Estimates, from a fitted model

For each compound: ML-estimated average atomic volume [Å³ per atom]; ML-estimated melting point [K]; ML-estimated total thermal conductivity [W/(m K)]
H4Si6SeCl3F = 20 472 2.55
C0.75Si0.25 = 9.3 2413 289
Cs2.98Rb0.02Bi = 50 814 0.453
K5NaNiGe2O8 = 16.5 1261 1.25
Ba2FeNiClF7 (P2_1/m, monoclinic) = 16.0 1207 1.26
CsEuAsO3 (P2_1/c, monoclinic) = 21 1236 1.40
TbAgSn (P-62m, hexagonal) = 23 1631 2.17
Ag2PdSiSe4 (I-4, tetragonal) = 23 965 0.445
SrErZr2CuS4 = 20 1814 5.5
La3Cd2P6 = 24 1552 1.88
Er4InGe4Br2 = 23 1441 7.8
Ni3Na2P3Cs0.9Rb0.1O12 = 12.8 1503 2.87
BaYb2PdO5 = 13.5 2154 2.70
Be2Nb3 = 14.3 2050 30.9
CsH3(TeO3)2 = 15.2 688 1.00
CePTe = 26 1681 1.61